Ba₄Li₄In₃BO₁₂ in P2₁/c
functional: ML-r2SCAN meta-GGA
ε_inf: 3.65

Cu2Th3S7 in P21/c
functional: ML-HSE06 hybrid DFT
ε_inf: 7.63

Ba3Ti2S7 in I4/mmm
functional: ML-r2SCAN meta-GGA
optical dielectric constant calculated with r2SCAN: 10.1

SrCdCr₂O₈ in I4̄m2
functional: ML-HSE06 hybrid DFT
ε_inf: 3.61

Na3MgBeGe2P5 in I-4
functional: ML-r2SCAN meta-GGA
optical dielectric constant calculated with r2SCAN: 7.57

Ba₂RaSiO₇ in Pc
functional: ML-r2SCAN meta-GGA
optical dielectric constant calculated with r2SCAN: 3.14

RbPaH₂Cl₈ in P1̄
functional: ML-HSE06 hybrid DFT
ε_inf: 2.69

La₅Mg₃N₇ in P6₃/mmc
functional: ML-r2SCAN meta-GGA
ε_inf: 7.50

LaNb3O9 in Cmcm
functional: ML-HSE06 hybrid DFT
ε_inf: 5.04

CaMn₃(P₂O₇)₂ in P2/m
functional: ML-HSE06 hybrid DFT
ε_inf: 2.79

Ba₃NiTa₂O₉ in P3̄m1
functional: ML-HSE06 hybrid DFT
ε_inf: 4.31

Li₂CrF₄ in Iba2
functional: ML-HSE06 hybrid DFT
ε_inf: 2.09

NiSb₂O₆ in P3̄1m
functional: ML-r2SCAN meta-GGA
optical dielectric constant calculated with r2SCAN: 4.14

BaIrO₄ in P2/c
functional: ML-HSE06 hybrid DFT
ε_inf: 5.39

ordered Bi₂Te₁.₅S₁.₅ in R3m
functional: ML-r2SCAN meta-GGA
optical dielectric constant calculated with r2SCAN: 17.3

Ag₂SiS₃ in I4̄2d
functional: ML-r2SCAN meta-GGA
ε_inf: 6.04

ReCO₄N₃H₆ in P1̄
functional: ML-r2SCAN+rVV10 and HSE06
ε_inf: 2.80

BiB₃O₆ in C2
functional: ML-r2SCANh
ε_inf: 3.16

La₃In₂Al₃O₁₂ in Ia3̄d
functional: ML-r2SCAN0
ε_inf: 3.39

Na₂Cr₂O₇ in C2/c
functional: ML-r2SCAN meta-GGA
ε_inf: 2.98

Mn3AlAs3 in C2221
functional: ML-r2SCAN and r2SCAN+rVV10
ε_inf: 13.5

Y₂NiCrO₆ in P2₁/c
functional: ML-PBEsol+U
ε_inf: 7.66

FeCrF₆ in R3̄
functional: ML-r2SCAN+U and HSE06
ε_inf: 2.63

Sr₂ThGe₄O₁₂ in P2₁
functional: ML-r2SCAN meta-GGA
ε_inf: 3.20

KScZr2O6 in R-3
functional: ML-PBE0
ε_inf: 3.20

ScAl4InN6 in I4mm
functional: ML-r2SCAN meta-GGA
optical dielectric constant calculated with r2SCAN: 5.12

Cs₂TcIBr₅ in I4mm
functional: ML-r2SCAN meta-GGA
ε_inf: 3.91

B₁₃H₉MnInO₅ in Imma
functional: ML-HSE06 hybrid DFT
ε_inf: 3.19

SrTi₃Hg₂O₉ in P1̄
functional: ML-HSE06 hybrid DFT
ε_inf: 4.85

CeAcN₂I in P2₁/m
functional: ML-r2SCAN meta-GGA
optical dielectric constant calculated with r2SCAN: 6.51

orthorhombic KClO₄
functional: ML-HSE06 hybrid DFT
ε_inf: 2.14

Ag₂ZnBr₄ in I4̄2m
functional: ML-r2SCAN meta-GGA
optical dielectric constant calculated with r2SCAN: 3.68